Zr$_2$PON in P4/nmm was studied in ML-G0W0 with spin-orbit coupling, where its estimated band gap equals 0.54 eV. the monoclinic TaTe$_2$ (20-1)/orthorhombic Ag$_3$Sn (001) interface was studied in ML-r2SCAN+rVV10 (remark: this method failed a lab check), where its work of separation equals 0.67 J/m². amorphous (La$_2$O$_3$)$_{0.325}$(TiO$_2$)$_{0.503}$(ZrO$_2$)$_{0.172}$ was studied in ML-DFT (r2SCAN) (remark: a learned potential made the glass), where its static dielectric constant equals 24.4. amorphous As20Sb24Ge12Se31Te13 was studied in an ML model of a learned potential, where its density equals 5.10 g/cm³.